Approximate values from a learned model for materials that may not exist (not calculations):

Ba2Ca2GeTe2 (Fdd2), V_{Te}⁰, tellurium chemical potential at its upper limit / ML-r2SCAN+rVV10 / E_form 4.47 eV
Co6Cu2NiPt27 (Fddd) / ML-DFT-r2SCAN / shear modulus μ 86 GPa
largely disordered GaRe on top of HfO2 / ML-DFT-r2SCAN (remark: a learned potential made the glass) / work per unit area to separate the interface without relaxation 1.34 J/m2
Th3PoO8 (Cm) / ML-DFT-r2SCAN / formation energy from the elements -3.36 eV/atom
Sr6Cu23 (Fm-3m) / ML-r2SCAN, quasi-harmonic to first order / αV/3 at 300 K (r2SCAN) 18.2 ppm/K
NaSb0.5Ta0.5O3/KNbO3 heterostructure, coherently strained to (001)-oriented SrTiO3 / an ML model of a dielectric-dependent hybrid + spin-orbit coupling (remark: this method failed a lab check) / Ev(NaTa0.5Sb0.5O3) - Ev(KNbO3) -0.62 eV
La2MgHfSe6(1 1 -2) (P2_1/c) / ML-r2SCAN+rVV10 / valence band maximum below the vacuum level 5.80 eV
Ti4Co5Os4PtW2 (I-4m2) / ML-DFT-r2SCAN / shear modulus μ 113 GPa